Neural-network predictions for possibly hypothetical materials (not calculations):

compound	symmetry	functional	predicted band gap [eV]
YAlGa	Cmcm	ML-r²SCAN+rVV10	0.00